Surrogate-model predictions

Task: estimate the ML-predicted DFT-HSE06 result for a Zn_Zr-Hᵢ pair in ordered Hf₀.₅Zr₀.₅O₂ (Pc) (alloy with ordered site occupancy).
Answer: binding energy of the complex (Zn_Zr× + Hᵢ• → (Zn_Zr-Hᵢ)•, isolated defects minus complex) 0.65 eV

Q: What does estimated DFT-HSE06 give for a Sn_Ti-Nᵢ pair in anatase (TiO₂) (remark: shallow levels aren't counted)?
A: The (+2/+3) defect level above the top of the valence band is 1.61 eV.

Q: What does surrogate DFT-HSE06 give for a C_B-Coᵢ pair in h-BN (P6₃/mmc)?
A: The binding energy of the complex (C_B• + Coᵢ•• → (C_B-Coᵢ)•••, isolated defects minus complex) is -1.99 eV.

Q: What does estimated DFT-HSE06 give for Ge-vacancy-assisted migration of Ge-site Sb in Ge (Fd-3m) (diamond-cubic, q=-2)?
A: The migration barrier is 0.87 eV.

Task: estimate the surrogate DFT-HSE06 result for an As_In-P_In pair in cubic InP (F-43m) (remark: shallow levels aren't counted).
Answer: (0/+1) defect level above the top of the valence band 1.1 eV

Q: What does ML-predicted DFT-HSE06 give for a Ba_Mo-Re_Mo pair in 2H-MoS₂?
A: The binding energy of the complex (Fermi energy at the conduction band edge, isolated defects minus complex) is 0.54 eV.

Task: estimate the ML-estimated DFT-HSE06 result for Al on Zr's site next to interstitial vanadium (V, which isn't a vacancy) in ZrSiO4 (I41/amd) (remark: shallow levels aren't counted).
Answer: (−1/0) defect level above the top of the valence band 5.55 eV

Q: What does ML-predicted DFT-HSE06 give for a Pd_Si-Liᵢ pair in Si-I?
A: The binding energy of the complex (neutral pair from neutral constituents, isolated defects minus complex) is 0.97 eV.

Task: estimate the estimated DFT-HSE06 result for an As_W-Ti_W pair in 2H-WS₂ (remark: shallow levels aren't counted).
Answer: (−1/0) defect level above the top of the valence band 0.06 eV

Q: What does estimated DFT-r2SCAN give for interstitial I (Iᵢ) diffusion in In₂O₃ (Ia-3) (bixbyite, q=-1)?
A: The migration barrier is 1.65 eV.

Task: estimate the ML-estimated DFT-HSE06 result for a Ta_In-V_In pair in InGaZnO₄ (P2/m) (alloy with ordered site occupancy) (remark: shallow levels aren't counted).
Answer: (0/+2) defect level below the bottom of the conduction band 2.28 eV

Q: What does ML-predicted DFT-HSE06 give for Ga-vacancy-assisted migration of Ga-site Ta in GaN (P6₃mc) (wurtzite, q=-1)?
A: The migration barrier is 2.71 eV.

Q: What does surrogate DFT-HSE06 give for a Te_O-V_Si pair in α-quartz SiO₂?
A: The binding energy of the complex (Fermi energy at the conduction band edge, isolated defects minus complex) is 2.2 eV.

Q: What does ML-estimated DFT-HSE06 give for a Br_O-V_Ge pair in rutile GeO₂?
A: The binding energy of the complex (Br_O• + V_Ge× → (Br_O-V_Ge)•, isolated defects minus complex) is 3.08 eV.

Task: estimate the ML-predicted DFT-r2SCAN result for interstitial Sb (Sbᵢ) diffusion in ZnS (F-43m) (zinc-blende, q=-1).
Answer: migration barrier 0.84 eV

Q: What does ML-predicted DFT-HSE06 give for interstitial H (Hᵢ) diffusion in ordered In₀.₅Ga₀.₅As (P-4m2) (ordered zinc-blende, q=-1)?
A: The migration barrier is 0.87 eV.

Q: What does estimated DFT-HSE06 give for a Si_Hf-W_Si pair in HfSiO₄ (I4₁/amd) (remark: shallow levels aren't counted)?
A: The (−1/0) defect level below the bottom of the conduction band is 2.39 eV.

Q: What does ML-predicted DFT-HSE06 give for Be on Zn's site next to C on O's site in wurtzite ZnO (P63mc)?
A: The binding energy of the complex (Be_Zn• + C_O•••• → (Be_Zn-C_O)•••••, isolated defects minus complex) is 1.43 eV.

Task: estimate the estimated DFT-HSE06 result for an In_Zr-Se_O pair in m-ZrO₂.
Answer: binding energy of the complex (In_Zr′ + Se_O•• → (In_Zr-Se_O)•, isolated defects minus complex) 0.96 eV

Task: estimate the estimated DFT-HSE06 result for In on C's site next to Mg on C's site in C (Fd-3m) (remark: shallow levels aren't counted).
Answer: (+1/+2) defect level above the top of the valence band 0.43 eV

Task: estimate the estimated DFT-HSE06 result for a Te_O-Cᵢ pair in monoclinic HfO₂.
Answer: binding energy of the complex (Te_O•••• + Cᵢ•••• → (Te_O-Cᵢ)••••••••, isolated defects minus complex) -2.12 eV

Q: What does ML-estimated DFT-HSE06 give for a Mn_Al-Crᵢ pair in rhombohedral LaAlO₃ (R-3c) (remark: shallow levels aren't counted)?
A: The (+2/+3) defect level above the top of the valence band is 1.66 eV.

Q: What does ML-estimated DFT-HSE06 give for an Au_Ge-Sn_Ge pair in zinc-blende Si₀.₅Ge₀.₅ (alloy with ordered site occupancy) (remark: shallow levels aren't counted)?
A: The (−1/0) defect level above the top of the valence band is 0.39 eV.

Q: What does ML-estimated DFT-HSE06 give for a Cu_Ti-Zr_Ti pair in tetragonal SrTiO₃ (I4/mcm) (remark: shallow levels aren't counted)?
A: The (−1/0) defect level above the top of the valence band is 0.58 eV.